Estimates only: a machine-learned model predicted what each named method would give, and no value below is a calculation or measurement. Some random noise has been added.

This section concerns one Mo atom in an interstitial position at the interface of Si(001) with an overlayer of PdGe (remark: an idealized interface), whose segregation energy per atom (most stable interface position minus a position inside the semiconductor) in ML-estimated r2SCAN is -1.91 eV.
Estimated segregation energy (energy change on moving the dopant from inside the semiconductor to its most stable interface site) for the Sn-on-Si substitution at an interface site in the YB2/Si(001) stack (remark: an idealized interface) (ML-estimated r2SCAN): about -0.66 eV.
Question: For the Pt2Si (ThH2 type)/SiGe(110) interface with a single F interstitial (remark: an idealized interface), what is the energy of segregation (dopant at the optimal interface site minus dopant in the semiconductor) in ML-estimated r2SCAN? Answer: -0.2 eV.
In this work, the segregation energy for an interface between Nb3Ga2 and Si(110) containing the Li interstitial (remark: an idealized interface) at the ML-estimated r2SCAN level is about -1.01 eV.
For an extra Ta atom between lattice sites sitting between the amorphous Sc2O3 film and the Si3Ge(001) surface (remark: an idealized interface; a learned potential made the glass), the segregation energy per dopant atom expected from ML-estimated r2SCAN is -2.3 eV.
Applied to Sb on the Si sublattice at an interface site in the GdSi/SiGe(001) stack (remark: an idealized interface), ML-estimated r2SCAN gives the interfacial segregation energy as -2.9 eV.
